Approximate values from a learned model for materials that may not exist.

Task: estimate the ML-r2SCAN with HSE06 band edges result for K-site La in RbK2P (space group Fm-3m) (remark: further charges may be stable).
Answer: trap level E<sub>t</sub> − E<sub>v</sub> (0/+) 1.67 eV

Q: What does ML-r2SCAN+D4 give for Ba<sub>2</sub>S(01-11) surface (space group P-3m1)?
A: The E<sub>vac</sub> − E<sub>F</sub> is 2.19 eV.